Compound & Space group & Case & Theory & Remark & Result \\
\hline
SrInBi & Pnma & (112) surface & ML-r²SCAN+rVV10 & - & work function 3.62 eV \\
Y$_{3}$Si$_{5}$ on an AlN (10$\bar{1}$0) substrate & - & - & ML-r²SCAN with HSE06 band edges & this method failed a lab check & electron barrier 2.32 eV \\
Be(NO$_{3}$)$_{2}$ & I$\bar{4}$2d, No. 122 & - & ML-r2SCAN & - & static permittivity 3.77 \\
AuAl$_{2}$ on a Ge (001) substrate & - & - & ML-r²SCAN with HSE06 band edges & this method failed a lab check & electron barrier 0.67 eV \\
interface of In$_{x}$Ga$_{1-x}$As (x = 0.5) with In$_{x}$Ga$_{1-x}$Sb (x = 0.4375), coherently strained to (001)-oriented AlAs & - & - & ML-HSE06+SOC & this method failed a lab check & electron barrier from the first layer into the second 0.31 eV \\
YPdMg & P$\bar{6}$2m, No. 189 & - & ML-r2SCAN & - & estimated band gap 0.00 eV \\
SmMn$_{2}$O$_{5}$ & Pbam, No. 55 & - & ML-r²SCAN+U & - & shear modulus 88 GPa \\
ThPdSn & Pnma, No. 62 & - & ML-LDA & - & estimated band gap 0.00 eV \\